These calculated values have been blurred a little, so none is exact

GaN, F–S defect pair (FN–SN) | approximate HSE06 | transition level above valence band (+3/+1): 1.94 eV
Al2O3 (space group C2/m), vanadium migration by the interstitial mechanism, θ-phase, charge +3, unpaired electrons: 2 | approximate r²SCAN | migration barrier (along [0 1 0]): 0.93 eV